{"formula": "LaPd5 on In2AsP(110)", "xc": "ML-r2SCAN with HSE06 band edges", "remark": "this method failed a lab check", "electron barrier [eV]": -0.04}
{"formula": "YPd3/Ga2AsP(001)", "xc": "ML-r2SCAN with HSE06 band edges", "remark": "this method failed a lab check", "electron barrier [eV]": 1.04}
{"formula": "NbB2/GaN(0001)", "xc": "ML-r2SCAN with HSE06 band edges", "remark": "this method failed a lab check", "electron barrier [eV]": 1.74}
{"formula": "HfPt3 on GaAs(001)", "xc": "ML-r2SCAN with HSE06 band edges", "remark": "this method failed a lab check", "electron barrier [eV]": 0.65}
{"formula": "V3B2/CdZnTe2(110)", "xc": "ML-r2SCAN with HSE06 band edges", "remark": "this method failed a lab check", "electron barrier [eV]": 0.35}
{"formula": "ZrNi3/ZnS(110)", "xc": "ML-r2SCAN with HSE06 band edges", "remark": "this method failed a lab check", "electron barrier [eV]": 1.16}
{"formula": "LaH2 on Si(111), with segregated Al", "xc": "ML-r2SCAN with HSE06 band edges", "remark": "this method failed a lab check", "electron barrier [eV]": 0.38}
{"formula": "TiGa3/ZnS(001)", "xc": "ML-r2SCAN with HSE06 band edges", "remark": "this method failed a lab check", "electron barrier [eV]": 1.10}
{"formula": "RhBi2/diamond(100)", "xc": "ML-r2SCAN with HSE06 band edges", "remark": "this method failed a lab check", "electron barrier [eV]": 4.36}
{"formula": "Nb3Ga2/AlGaSb2(110)", "xc": "ML-r2SCAN with HSE06 band edges", "remark": "this method failed a lab check", "electron barrier [eV]": 0.40}
{"formula": "YNi/ZnSe(001)", "xc": "ML-r2SCAN with HSE06 band edges", "remark": "this method failed a lab check", "electron barrier [eV]": 0.53}
{"formula": "W5Si3/Si(100), with interfacial Zn", "xc": "ML-r2SCAN with HSE06 band edges", "remark": "this method failed a lab check", "electron barrier [eV]": 0.59}